the KBr(110)/CuPd(110) interface was studied in ML-r2SCAN+rVV10 with HSE06 band edges, where its Φ_Bn equals 2.4 eV.
Within ML-r2SCAN with HSE06 band edges, ScRu on 3C-SiC(110) (remark: this method failed a lab check) is found to have a Φ_Bn of 0.5 eV.